Note: every value here is a machine-learned estimate of the named method's result; none was calculated or measured. Some random noise has been added.

The surrogate r²SCAN+rVV10 number for the relaxed work of separation (impurity left on the energetically preferred surface) of Pt (001) deposited over a sheet density of 1.3e15 C atoms per cm² on NaTaO₃ (120) (orthorhombic perovskite structure) (remark: this method failed a lab check: a work of adhesion's change between two substrates) is 0.6 J m-2.
For a system consisting of an interface holding 12.9 atoms of S per square nanometre between Y (0001) and Ta₂C (011̄1) (anti-CdI2 structure) (remark: not checked against measurements), the surrogate r2SCAN relaxed work of separation is 1.48 J m-2.
Surrogate r²SCAN+rVV10 relaxed separation work (lower of the values for leaving the impurity on the film or on the substrate) for the Ce (111)/ZrC (001) (rock salt structure) boundary decorated with 9.0 atoms of Zr per square nanometre (remark: this method has passed no lab check, and failed one on pairs that react): 2.04 J m-2.
Method: surrogate r2SCAN; property: relaxed work of separation (cost per unit area of detaching the film, with the impurity on the more favourable face); structure: the In (101)/ZrO₂ (001) (tetragonal zirconia structure) interface with F at a coverage of 3/4 ML (remark: not checked against measurements); value: about 1.1 J m-2.
For reference, the surrogate r2SCAN film-substrate work of separation (including relaxation, with the impurity remaining on the surface where it is more stable) for the Nb (110)/B-ended Ta₂B (001) (CuAl2 structure) boundary decorated with C at an areal density of 13.5 nm^-2 (remark: not checked against measurements) is 3.4 J m-2.
For a system consisting of a layer of Al₃Sc (111) on a substrate of AlF₃ (011̄2) (rhombohedral trifluoride structure) with 9.7 atoms/nm² of Cl sandwiched between them (remark: not checked against measurements), the surrogate r2SCAN separation energy per unit area (after relaxation, impurity kept on the side that minimizes the energy) is 0.15 J m-2.
If surrogate r²SCAN+rVV10 is used for a film of Ca (111) on Al-ended Ti₂AlC (0001) (211 MAX structure) with Mg at a coverage of 0.86 ML at the interface (remark: this method has passed no lab check, and failed one on pairs that react), the resulting interfacial work of separation is 1.2 J m-2.
In this work, the interfacial work of separation for the CuZn (110)/ZrN (001) (rock salt structure) stack with an amount of S equivalent to 0.38 ML between the layers (remark: this method has passed no lab check, and failed one on pairs that react) at the surrogate r²SCAN+rVV10 level is 1.8 J m-2.
The surrogate r²SCAN+rVV10 number for the relaxed work of separation (cost per unit area of detaching the film, with the impurity on the more favourable face) of the NiAl (110)/SrO-ended SrTiO₃ (001) (cubic perovskite structure) boundary decorated with an amount of O equivalent to 0.44 ML (remark: this method failed a lab check: a work of adhesion's change between two substrates) is 1.6 J m-2.
Result for the Ir (111)/OsB₂ (110) (ruthenium diboride structure) interface with 11.9 atoms of H per square nanometre (remark: not checked against measurements), surrogate r2SCAN level, relaxed work of separation (cost per unit area of detaching the film, with the impurity on the more favourable face): 1.0 J m-2.
The surrogate r2SCAN number for the work of separation after relaxation of TiAl (101) in contact with Ti₂N (101) (anti-rutile structure) across an interface containing N at a coverage of 0.88 ML (remark: not checked against measurements) is 3.4 J m-2.
Here the film-substrate work of separation (including relaxation, with the impurity remaining on the surface where it is more stable) for a film of Ir (001) on Pd₂Si (101̄1) (Fe2P structure) with Si at 0.67 monolayer coverage at the interface (remark: not checked against measurements) is given by surrogate r2SCAN as 2.2 J m-2.
When the Ru (0001)/ZrO₂ (1̄11) (baddeleyite structure) boundary decorated with Cr at a coverage of 0.86 ML (remark: not checked against measurements) is treated with surrogate r2SCAN, the work of separation after relaxation is 2.30 J m-2.
Entry for Ir (001) in contact with NaF (001) (rock salt structure) across an interface containing 2.1e14 O atoms per square centimetre (remark: this method failed a lab check: a work of adhesion's change between two substrates): surrogate r²SCAN+rVV10 relaxed adhesion energy (work per area to split the interface, minimized over which surface keeps the impurity) = about 0.5 J m-2.
System: the Au (001)-on-HfGeO₄ (001) (scheelite structure) interface carrying an amount of H equivalent to 0.62 ML (remark: this method failed a lab check: a work of adhesion's change between two substrates); functional: surrogate r²SCAN+rVV10; relaxed work of separation (impurity left on the energetically preferred surface): 0.7 J m-2.
What does surrogate r²SCAN+rVV10 give for the work of separation (relaxed, with the impurity staying on whichever surface gives the lower energy) of the Rh (111)/Sr-ended SrHfO₃ (101) (orthorhombic perovskite structure) interface with 7.5 atoms/nm² of Cl (remark: this method failed a lab check: a work of adhesion's change between two substrates)? 0.9 J m-2.
